Output of a DFT surrogate (not first-principles results):

We ran ML-r²SCAN on monoclinic K2 O11 Sb4 (C2/m, monoclinic) and found that its electron effective mass is 0.41 m_e.
When triclinic C13H18ClNO2 (P-1, triclinic) is calculated with ML-r²SCAN+rVV10, the electron effective mass is 7.5 m_e.
We ran ML-r²SCAN on Sr2GeF8 (C2/m) and found that its electron effective mass is 0.71 m_e.
We ran ML-r²SCAN+rVV10 on orthorhombic ordered ZnAs0.5P0.5 (P212121, orthorhombic) and found that its electron effective mass is 0.30 m_e.
We ran ML-r²SCAN+rVV10 on CsSm5Te8 (C2/m) and found that its electron effective mass is 0.56 m_e.
We ran ML-r²SCAN on triclinic sodium chromium fluoride Na6CrF12 (P-1, triclinic) and found that its electron effective mass is 15.0 m_e.
We ran ML-r²SCAN+U on triclinic Co3 Li9 Mn2 O18 Sc4 (P-1, triclinic) and found that its electron effective mass is 5.2 m_e.
We ran ML-r²SCAN+rVV10 on triclinic C17H12Br2As2O2Pb (P-1, triclinic) and found that its electron effective mass is 4.1 m_e.